Estimated by a model fitted to DFT

## baddeleyite-type HfO₂, hydrogen–tin complex (Hᵢ–Sn_Hf)
ML-predicted HSE06 results
binding energy (positive if they attract) (between neutral defects): 1.13 eV

## Y2O3 (Ia-3), B migration by the interstitial mechanism, bixbyite, charge -1
ML-HSE06 results
migration barrier: 1.96 eV

## alpha-Al2O3 (R-3c), interstitial Cr next to interstitial Ni
ML-predicted HSE06 results
remark: shallow levels aren't counted
transition level above valence band (0/-1): 7.38 eV

## Cu (Fm-3m), Bi migration by the vacancy mechanism, fcc, on Cu's site, paired with a vacancy of Cu
surrogate r2SCAN results
migration barrier: 0.97 eV

## Si, iron–bismuth complex (Feᵢ–Bi_Si)
ML-estimated HSE06 results
binding energy (positive if they attract) (Bi_Si(+1) + Fe_i(0) → Bi_Si–Fe_i(+1)): 0.03 eV

## 3C-SiC, migration of the Cr_Si–v_Si pair, q = -2
ML-r2SCAN results
migration barrier: 4.18 eV

## ordered Hf₀.₅Zr₀.₅O₂ (Pc), germanium–aluminum complex (Ge_Zr–Al_Zr), chemically ordered alloy
estimated HSE06 results
binding energy (positive if they attract) (Fermi level at the host's own trapped hole's level): 0.32 eV

## ZnTe, diffusion of interstitial ruthenium, q = +2
estimated HSE06 results
migration barrier: 1.15 eV

## monoclinic Ga₂O₃, oxygen–beryllium complex (Oᵢ–Be_Ga)
ML-HSE06 results
binding energy (positive if they attract) (Be_Ga(-1) + O_i(0) → Be_Ga–O_i(-1)): 0.56 eV

## InP, vacancy–fluorine complex (v_In–F_P)
ML-HSE06 results
binding energy (positive if they attract) (F_P(+2) + v_In(-1) → F_P–v_In(+1)): 2.17 eV

## zinc-blende Si₀.₅Ge₀.₅, germanium–vacancy complex (Geᵢ–v_Si), chemically ordered alloy
ML-HSE06 results
binding energy (positive if they attract) (v_Si(-1) + Ge_i(0) → v_Si–Ge_i(-1)): 2.7 eV

## InGaZnO₄ (P2/m), hydrogen–tin complex (Hᵢ–Sn_Zn), chemically ordered alloy
ML-estimated HSE06 results
binding energy (positive if they attract) (Sn_Zn(+1) + H_i(+1) + e⁻ → Sn_Zn–H_i(+1)): -0.11 eV

## wurtzite AlN (P63mc), N on Al's site next to Sr on Al's site
ML-estimated HSE06 results
binding energy (positive if they attract) (N_Al(+2) + Sr_Al(+1) → N_Al–Sr_Al(+3)): 0.97 eV

## rutile SnO2 (P42/mnm), Cu on Sn's site next to Si on O's site
surrogate HSE06 results
remark: shallow levels aren't counted
transition level above valence band (+2/+1): 1.89 eV

## hexagonal La2O3 (P-3m1), Al on La's site next to interstitial Cl
surrogate HSE06 results
remark: shallow levels aren't counted
transition level above valence band (+1/0): 2.5 eV

## ceria (CeO2) (Fm-3m), Cd on Ce's site next to Zr on Ce's site
estimated HSE06 results
binding energy (positive if they attract) (Cd_Ce(0) + Zr_Ce(0) → Cd_Ce–Zr_Ce(0)): 0.57 eV

## orthorhombic Si₂N₂O, diffusion of interstitial manganese, q = +1
ML-r2SCAN results
migration barrier: 0.33 eV

## tetragonal SrTiO₃, magnesium–carbon complex (Mg_Sr–C_Sr)
ML-HSE06 results
binding energy (positive if they attract) (between neutral defects): 0.24 eV

## GaP, cadmium–beryllium complex (Cd_Ga–Be_Ga)
ML-predicted HSE06 results
binding energy (positive if they attract) (between neutral defects): -0.29 eV

## CaF2 (Fm-3m), Te on F's site next to interstitial N
surrogate HSE06 results
remark: shallow levels aren't counted
transition level above valence band (+2/+1): 3.23 eV

## Si3N4 (P63/m), B migration by the interstitial mechanism, β-phase, charge 0
ML-estimated r2SCAN results
migration barrier: 1.04 eV

## rutile TiO₂, diffusion of interstitial tungsten, q = +4
surrogate r2SCAN results
migration barrier: 1.72 eV

## C (Fd-3m), Sn on C's site next to interstitial Li
estimated HSE06 results
remark: shallow levels aren't counted
transition level above valence band (+1/0): 3.89 eV

## MgO, cobalt–indium complex (Coᵢ–In_Mg)
ML-HSE06 results
remark: shallow levels aren't counted
transition level above valence band (-1/-2): 6.52 eV